To the reader: each result here is what a machine-learned model estimates the named functional would give, not a calculation or measurement. Some random noise has been added.

Result for the complex formed when an interstitial Au atom joins the vacancy-dopant cluster Te2V in silicon, ML-HSE06 level, trapping energy (energy released when the neutral cluster binds one more neutral interstitial): about 3.6 eV.
The short answer is that the ML-HSE06 association energy (energy released on pairing, with all species neutral) for the 1NN complex of substitutional Cr on the Ge site with an interstitial Hf atom in germanium is about 2.31 eV.
ML-HSE06 neutral binding energy (referenced to the two isolated neutral defects, positive if pairing is favoured) for Ga substituting for Si and Y occupying one Ge site on neighbouring sites in SiGe, ordered as zinc blende (the real alloy is random): 0.51 eV.
This section concerns SiGe with Fe on the Si sublattice sitting right next to substitutional P on the Ge site, whose binding energy (drop in energy from two distant neutral defects to one neutral pair) in ML-HSE06 is 1.7 eV.
ML-HSE06 pair binding energy (neutral charge states, negative if unbound) for Ca on the Ge sublattice and a single Cr atom replacing Ge on neighbouring sites in SiGe, ordered as zinc blende (the real alloy is random): 0.93 eV.
ML-HSE06 puts the neutral-pair binding energy for a defect pair in SiGe, ordered as zinc blende (the real alloy is random) with Cu at a site normally held by Ge next to Se substituting for Ge at 1.2 eV.
ML-HSE06 sequential binding energy (energy with which the preformed neutral cluster holds one further neutral interstitial) for Ge containing the H interstitial attached to the vacancy-dopant cluster N4V: 2.47 eV.
With ML-HSE06, the neutral-interstitial binding energy for silicon containing the Mo interstitial attached to a vacancy decorated with four Ga on adjacent substitutional sites is 1.7 eV.
For Si (Fd-3m) with interstitial H sitting right next to one Sc atom in an interstitial position, the complex binding energy (sum of the two neutral formation energies minus that of the neutral pair) expected from ML-HSE06 is 1.7 eV.
Based on ML-HSE06, the interstitial trapping energy for the vacancy-dopant cluster Zn3V in germanium after capturing Hf at an interstitial site (remark: all defects neutral) is estimated at about 2.0 eV.
For the Nb interstitial attached to a dopant-vacancy complex of composition Ga2V in Ge, the ML-HSE06 sequential binding energy (energy with which the preformed neutral cluster holds one further neutral interstitial) is 2.9 eV.
According to ML-HSE06, the neutral-interstitial binding energy for an interstitial Cl atom bound to the C2V complex in silicon equals 4.8 eV.
If you need the binding energy (energy released when two neutral defects form a neutral pair) for the N-on-Si substitution adjacent to F at a site normally held by Ge in SiGe, ML-HSE06 gives about 2.10 eV.
In the ML-HSE06 description of a cluster of two Bi and two Ga substituted next to a vacancy in germanium, the full dissociation energy (cost of separating the cluster into a vacancy and individual dopants, all neutral) is about 4.3 eV.
Property: binding energy; system: the 1NN complex of the W-on-Ge substitution with Pt on the Ge sublattice in Ge (remark: all defects neutral); ML-HSE06 value: about 0.6 eV.
Using ML-HSE06, we find that the pair dissociation energy (energy needed to split the neutral pair into isolated neutral defects) for SiGe containing Ag occupying one Si site and one Pt atom in place of a host Ge atom as nearest neighbours is 0.3 eV.
